* C<sub>19</sub>Hf<sub>26</sub>Mo<sub>4</sub>Se<sub>13</sub>Ta<sub>2</sub> (P4/mmm): ML-DFT (r2SCAN) bulk modulus 127 GPa
* CrBr<sub>3</sub> (0001) [R-3]/B<sub>4</sub>C (010) [Cm] interface: ML-r2SCAN+rVV10 with HSE06 band edges valence offset (film less substrate) -1.01 eV
* AgCd<sub>2</sub>InS<sub>4</sub>(101) slab (I-42m), from the bulk band edges: ML-r2SCAN+rVV10 ionization potential 6.05 eV
* Y9Al4Ga8Ge18 (C2/m), (20-1) surface: ML-DFT (r2SCAN) work function 4.20 eV
* NbOP<sub>3</sub>Sr<sub>3</sub> (Pnma): ML-hybrid DFT (HSE06) predicted band gap 1.99 eV
* Rh<sub>3</sub>Ta(111) slab (Pm-3m): an ML model of the study of adsorption in HSE06 (starting from r2SCAN's structures) adsorption energy of CO by HSE06 -2.18 eV
* O<sub>4</sub>SnTi (Pbcn): ML-r2SCANh (remark: without LO-TO splitting) highest zone-center phonon 807 cm-1
* Ca<sub>4</sub>Te<sub>5</sub>Tl<sub>2</sub> (P-3m1), neutral tellurium vacancy defect, Te-rich limit: ML-HSE06+D3 formation energy 3.75 eV
* Ir(111) on NaTaO3(001) (orthorhombic perovskite structure): ML-r2SCAN+rVV10 (remark: this method failed a lab check) work of separation 1.05 J/m²
* glassy Te<sub>0.68</sub>Y<sub>0.32</sub>O<sub>0.959</sub>N<sub>0.588</sub>: an ML model of a learned potential density 4.92 g/cm³
* glassy Si<sub>0.73</sub>Hf<sub>0.27</sub>O<sub>1.53</sub>N<sub>0.313</sub>: ML-r2SCAN+rVV10 (remark: a learned potential made the glass) Young's modulus 98 GPa
* AlIn<sub>3</sub>Mg<sub>2</sub>Sn<sub>6</sub> (P6<sub>3</sub>/mmc): ML-r2SCAN, quasi-harmonic to first order mean linear thermal expansion at 300 K by r2SCAN 19.9 10⁻⁶/K
* In0.5625Al0.0625Ga0.375As/In0.125Al0.875As on InP(110): ML-HSE06+SOC (remark: this method failed a lab check) hole barrier from the first layer into the second 0.33 eV
* AlGaP<sub>2</sub> (R3m), nickel substituting for aluminum: ML-r2SCAN with HSE06 band edges (remark: further charges may be stable) transition level above valence band (+1/0) 0.25 eV
* Hf (P6<sub>3</sub>/mmc), dilute Nb dopant: ML-DFT (r2SCAN) heat of solution from its element 0.64 eV
* O<sub>7</sub>Si<sub>2</sub>SrTi (C2), at a temperature of 300 K: ML-DFT (r2SCAN) isotopically pure lattice thermal conductivity 4.7 W/(m K)
* FeMn<sub>4</sub>Ru (C2/m): ML-DFT-PBEsol predicted band gap 0.00 eV
* HfSe<sub>2</sub> monolayer on a Hf (0001) electrode: ML-r2SCAN+rVV10 with HSE06 band edges (remark: this method failed a lab check) electron barrier 0.22 eV
* Ta<sub>3</sub>Al<sub>2</sub>C (110) [P4<sub>1</sub>32] on an InSe (0001) [P-6m2] substrate, fit 2: ML-r2SCAN+rVV10 with HSE06 band edges (remark: this method failed a lab check) electron barrier 0.52 eV
* Bi<sub>2</sub>O<sub>7</sub>Ti<sub>2</sub> (C2/m), niobium substituting for titanium: ML-r2SCAN with HSE06 band edges (remark: further charges may be stable) transition level above valence band (+1/0) 3.28 eV
* Mg<sub>2</sub>Se<sub>8</sub>Ti<sub>3</sub> (P-1): ML-r2SCAN+rVV10 hole mass 0.57 m_e
* VWCr (Cmcm): ML-DFT (r2SCAN) predicted band gap 0.00 eV
* CaS (Fm-3m), sodium substituting for calcium: ML-r2SCAN with HSE06 band edges (remark: further charges may be stable) transition level above valence band (0/-1) 0.40 eV
* GaAs/In0.5Al0.1875Ga0.3125P on GaAs(110): ML-HSE06+SOC (remark: this method failed a lab check) electron barrier from the first layer into the second 0.28 eV
* HfSi (210) covered by Ta (110): ML-r2SCAN+rVV10 (remark: this method failed a lab check) work of separation 3.92 J/m²
* Be<sub>2</sub>Co<sub>3</sub>P<sub>2</sub> (F-43m): ML-DFT (r2SCAN) predicted band gap 0.00 eV
* Sr0.5Pb0.5SnO3/LaAl0.5In0.5O3 on Ba0.5Ca0.5TiO3(001): an ML model of a dielectric-dependent hybrid+SOC (remark: this method failed a lab check) hole barrier from the first layer into the second 0.70 eV
* URhIn5 (P4/mmm, tetragonal), (103)-oriented surface: ML-RPBE adsorption energy of H by RPBE -0.10 eV
* BiBrCaSe<sub>2</sub> (I4/mmm), at a temperature of 300 K: ML-DFT (r2SCAN) isotopically pure lattice thermal conductivity 1.89 W/(m K)
* AsCdInS (R3m), niobium substituting for cadmium: ML-DD-RSH-CAM (remark: further charges may be stable) transition level above valence band (0/-1) 1.54 eV
* BrNO<sub>8</sub>Sm<sub>2</sub> (P1): ML-DFT (r2SCAN) hole mass 7.8 m_e
* bcc Nb, dilute Ge dopant: ML-DFT (r2SCAN) heat of solution from its element -1.02 eV